Approximate values: calculated results with some random noise added.

In approximate HSE06, the binding energy for neutral pair from neutral constituents (positive means attraction) associated with As on the Si site adjacent to Hf on the Si site (As_{Si}–Hf_{Si}) in α-quartz silicon(IV) oxide is 1.1 eV.
For a system consisting of the N–vacancy pair moving on the O sublattice in hafnium dioxide (Pca21, polar orthorhombic, +1 charge state), the approximate r2SCAN three-dimensional diffusion barrier (upper limit) is 2.14 eV.
According to approximate r2SCAN+rVV10 with HSE06 band edges, the conduction-band offset (film minus the substrate) for orthorhombic YF3(010) deposited on tetragonal MgF2(110) equals -0.27 eV.
[approximate r2SCAN] The migration barrier within the (0 0 1) plane for Cl interstitial migration in tungsten(IV) sulfide (P63/mmc, bulk 2H, -1 charge state) (remark: r2SCAN's barrier changed by -0.32 eV from the smaller supercell to the larger, so it may not be converged in the cell's size) is 1.2 eV.
The value we adopt for the approximate r2SCAN highest saddle-point energy for solute jumps of Ti migration by the vacancy mechanism in ZrN (Fm-3m, rock-salt, on Zr's site, paired with a vacancy of Zr) (remark: The lowest form has the vacancy as far from the guest as the definition allows, so they may repel, and be kept together only by the definition) is about 2.88 eV.
Note on P_Ge or P_Si at the Ge/Si0.25Ge0.75(001) heterointerface (0.79×10¹⁴ per cm²) (remark: the alloy is an ordered stand-in): segregation energy from bulk Ge with approximate r2SCAN is about 0.06 eV.
The approximate r2SCAN with HSE06 band edges result for the hole Schottky barrier of Ta3Sn on c-BN(110) (remark: this method failed its lab check) is 2.61 eV.
The 3D migration barrier obtained with approximate HSE06 for Al interstitial migration in zinc monoselenide (+1 charge state) is about 0.72 eV.
For Ta on the Hf site adjacent to an O-site vacancy (Ta_{Hf}–V_{O}) in ordered Hf0.5Zr0.5O2 (Pc, an ordered alloy), we find the approximate HSE06 metastable triple donor level (3+/2+) below E_c to be about 1.6 eV.
In this work, the 3D migration barrier for Al interstitial migration in zinc monoselenide (+1 charge state) at the approximate r2SCAN level is 1.19 eV.
In this work, the metastable donor level (+/0) above E_v for N on the O site adjacent to Si on the Zr site (N_{O}–Si_{Zr}) in monoclinic zirconium oxide (P21/c) at the approximate HSE06 level is 2.8 eV.
